Estimated by a model fitted to DFT

ML-hybrid DFT (HSE06) predicts that the complex formed by a tin-on-hafnium substitution and a strontium-on-hafnium substitution in ferroelectric orthorhombic hafnium(IV) oxide (remark: shallow levels aren't counted) has a transition level ε(2-/4-) measured from the VBM of 4.93 eV.